Surrogate-model predictions

| formula | theory | remark | work of separation [J m-2] |
|---|---|---|---|
| BaMoO4(101) (I4_1/a) on a PtF4(110) (Fdd2) substrate | ML-predicted r2SCAN+rVV10 | - | 0.7 |
| Al3Sc(111)/Ta-terminated Ta2N(10−11) | ML-predicted r2SCAN+rVV10 | this method has passed no lab check, and failed one on pairs that react | 3.5 |